Neural-network predictions for known or invented materials (not first-principles results).

With ML-r²SCAN, we obtain for amorphous W80Zr20 (remark: a learned potential made the glass) an energy of formation from the elements of 0.4 eV/atom.
With ML-r²SCAN+rVV10, we obtain for amorphous Ga6Se23S71 (at.%) (remark: a learned potential made the glass) an energy of formation from the elements of 0.0 eV/atom.